Output of a DFT surrogate for materials that may not exist (not first-principles results):

ML-r2SCAN predicts that amorphous tantalum yttrium bismuth oxide (Y/(Ta+Y+Bi) = 0.2, Bi/(Ta+Y+Bi) = 0.1) (remark: a learned potential made the glass) has a static dielectric constant of 20.

ML-B3LYP predicts that Sr2SiSe4 (space group I-4) has a static permittivity of 13.

ML-r2SCAN gives largely disordered CuNi deposited on amorphous HfO2, with 4.5 interfacial O atoms per nm² (remark: a learned potential made the glass; this method failed a lab check) an effective work function of 5.4 eV.

ML-r2SCAN predicts that YIn3(BO3)4 (space group C2) has a hole mass of 4 m_e.

ML-r²SCAN+rVV10 predicts that amorphous Al58Mg33La9 oxide (remark: a learned potential made the glass) has a Young's modulus of 125 GPa.

ML-r²SCAN+rVV10 with HSE06 band edges gives VB2 (10-11) (P6/mmm)/CaB2O4 (001) (Pbcn) (remark: this method failed a lab check) an electron barrier of 3.1 eV.

ML-r²SCAN+rVV10 gives a-Sn–Zr–Se (34 at.% Sn, 29 at.% Zr and 37 at.% Se) (remark: a learned potential made the glass) a Young's modulus of 50 GPa.

ML-r2SCAN gives Na2ZnO2 (space group Pbcn) a predicted band gap of 2.1 eV.

ML-r²SCAN with HSE06 band edges gives β-Ga2O3 (100) covered by LaNi3 (remark: this method failed a lab check) an electron barrier of 0.1 eV.

ML-r2SCAN predicts that VPt12In3 (space group P4/mmm) has a bulk modulus of 227 GPa.

ML-PBEsol predicts that the Mn2SnC(10-11) surface (space group P6_3/mmc) has a work function of 4.4 eV.

ML-r2SCAN predicts that the Ir10Pd4Pt5Rh6(101) surface (space group Pnnm) has a work function of 5.1 eV.

ML-r2SCAN predicts that a-B0.582C0.418:H (33 at.% H, 2.004 g/cm3) (remark: a learned potential made the glass) has a static dielectric constant of 9.

ML-r2SCAN gives Mg4SSe3 (space group P-43m) (temperature: 300) a mean lattice thermal conductivity with one isotope of each element at 300 K by the Boltzmann equation in r2SCAN of 20 W/(m K).

ML-r²SCAN+rVV10 gives monolayer BiOCl contacted by RhTe2 a unrelaxed work of separation of 0.2 J/m².

ML-HSE06 + spin-orbit coupling predicts that In0.5Al0.5As0.5625P0.4375/GaAs0.625Sb0.375 on InP(110) (remark: this method failed a lab check) has an electron barrier from the first layer into the second of -0.3 eV.